Q: What does ML-r2SCAN with HSE06 band edges give for a hafnium atom occupying a strontium lattice site in SrF2 (strontium fluoride) (Fm-3m, no. 225) (at the allowed chemical potentials that minimize its formation energy) (remark: further charges may be stable)?
A: The midgap formation energy is -2.29 eV.

Task: estimate the ML-r2SCAN+rVV10 with HSE06 band edges result for a chlorine atom occupying a tellurium lattice site in chalcopyrite copper aluminum ditelluride (at the allowed chemical potentials that minimize its formation energy) (remark: further charges may be stable).
Answer: midgap formation energy 2.01 eV

Task: estimate the ML-r2SCAN with HSE06 band edges result for interstitial In in InAs (F-43m) (in the growth that favours it most) (remark: further charges may be stable).
Answer: midgap formation energy 1.53 eV

Q: What does an ML model of the study of a defect (r2SCAN+rVV10, against HSE06's band edges, with one trapped carrier's self-interaction removed) give for a carbon atom occupying an arsenic lattice site in As2Se3 (arsenic triselenide) (P2_1/c, no. 14) (remark: further charges may be stable)?
A: The defect formation energy at mid-gap under the most favorable growth conditions is 2.37 eV.

Q: What does an ML model of the study of a defect (r2SCAN, against HSE06's band edges) give for a nitrogen atom occupying a sulfur lattice site in Ag2MgIn2S5 (Cm, no. 8) (remark: further charges may be stable)?
A: The defect formation energy at mid-gap under the most favorable growth conditions is 2.88 eV.

Q: What does an ML model of the study of a defect (r2SCAN, against HSE06's band edges, with one trapped carrier's self-interaction removed) give for a vanadium atom occupying a tellurium lattice site in Ba3Te2O9 (P6_3/mmc, no. 194) (remark: further charges may be stable)?
A: The defect formation energy at mid-gap under the most favorable growth conditions is 1.50 eV.

Q: What does ML-r2SCAN with HSE06 band edges give for a nitrogen atom occupying a selenium lattice site in AgAlP2Se6 (Fdd2, no. 43) (at the allowed chemical potentials that minimize its formation energy) (remark: further charges may be stable)?
A: The midgap formation energy is 1.62 eV.

Task: estimate the ML model of the study of a defect (r2SCAN, against HSE06's band edges) result for a tin atom occupying a zinc lattice site in ZnO (zinc oxide) (P6_3mc, no. 186) (remark: further charges may be stable).
Answer: defect formation energy at mid-gap under the most favorable growth conditions -0.64 eV

Q: What does ML-r2SCAN with HSE06 band edges give for a nitrogen atom occupying an oxygen lattice site in brownmillerite-type dicalcium aluminate (at the allowed chemical potentials that minimize its formation energy) (remark: further charges may be stable)?
A: The midgap formation energy is 1.47 eV.

Q: What does ML-r2SCAN with HSE06 band edges give for Ni on Cu's site in AgCu2PSe4 (I-42m) (in the growth that favours it most) (remark: further charges may be stable)?
A: The midgap formation energy is 0.86 eV.

Task: estimate the ML model of the study of a defect (r2SCAN+rVV10, against HSE06's band edges) result for interstitial F in HgCd3S4 (P-43m) (remark: further charges may be stable).
Answer: defect formation energy at mid-gap under the most favorable growth conditions 1.03 eV

Task: estimate the ML-r2SCAN+rVV10 with HSE06 band edges result for Li on Mg's site in MgSnAsP (I212121) (in the growth that favours it most) (remark: further charges may be stable).
Answer: midgap formation energy 0.78 eV

Q: What does an ML model of the study of a defect (r2SCAN+rVV10, against HSE06's band edges) give for interstitial lithium in CdIn4As4S (R3m, no. 160) (remark: further charges may be stable)?
A: The defect formation energy at mid-gap under the most favorable growth conditions is 0.02 eV.

Task: estimate the ML-r2SCAN with HSE06 band edges result for a vanadium atom occupying a titanium lattice site in BaTiO3 (barium titanate) (R-3, no. 148) (at the allowed chemical potentials that minimize its formation energy) (remark: further charges may be stable).
Answer: midgap formation energy -0.02 eV

Q: What does ML-r2SCAN+rVV10 with HSE06 band edges give for interstitial platinum in SrPTe3 (P2_1/c, no. 14) (at the allowed chemical potentials that minimize its formation energy) (remark: further charges may be stable)?
A: The midgap formation energy is 1.61 eV.

Q: What does an ML model of the study of a defect (r2SCAN, against HSE06's band edges) give for a hafnium atom occupying a gallium lattice site in ordered Ga0.25Al1.75O3 (R-3, no. 148) (remark: further charges may be stable)?
A: The defect formation energy at mid-gap under the most favorable growth conditions is 0.91 eV.

Q: What does an ML model of the study of a defect (r2SCAN, against HSE06's band edges, with one trapped carrier's self-interaction removed) give for interstitial hydrogen in alpha-LiGaGeO4 (remark: further charges may be stable)?
A: The defect formation energy at mid-gap under the most favorable growth conditions is 0.17 eV.

Task: estimate the ML-r2SCAN with HSE06 band edges result for an aluminum atom occupying a magnesium lattice site in Mg3MoN4 (I-42m, no. 121) (at the allowed chemical potentials that minimize its formation energy) (remark: further charges may be stable).
Answer: midgap formation energy -0.10 eV

Task: estimate the ML model of the study of a defect (r2SCAN, against HSE06's band edges) result for interstitial H in InBO3 (C2) (remark: further charges may be stable).
Answer: defect formation energy at mid-gap under the most favorable growth conditions 0.29 eV

Q: What does ML-r2SCAN+rVV10 with HSE06 band edges give for S on Te's site in KAsTeS (Cc) (in the growth that favours it most) (remark: further charges may be stable)?
A: The midgap formation energy is 0.02 eV.

Task: estimate the ML-r2SCAN with HSE06 band edges result for Tm on Pr's site in PrInO3 (Pnma) (in the growth that favours it most) (remark: further charges may be stable).
Answer: midgap formation energy 0.62 eV

Task: estimate the ML-r2SCAN with HSE06 band edges result for a lithium atom occupying a calcium lattice site in CaZrS3 (calcium zirconium sulfide) (Pnma, no. 62) (at the allowed chemical potentials that minimize its formation energy) (remark: further charges may be stable).
Answer: midgap formation energy 0.67 eV

Task: estimate the ML model of the study of a defect (r2SCAN+rVV10, against HSE06's band edges) result for interstitial hydrogen in Ba3Ni2Ge2Au4S11 (R3m, no. 160) (remark: further charges may be stable).
Answer: defect formation energy at mid-gap under the most favorable growth conditions 1.30 eV

Q: What does an ML model of the study of a defect (r2SCAN+rVV10, against HSE06's band edges) give for a gold atom occupying a calcium lattice site in CaAgSCl (Pnma, no. 62) (remark: further charges may be stable)?
A: The defect formation energy at mid-gap under the most favorable growth conditions is 0.93 eV.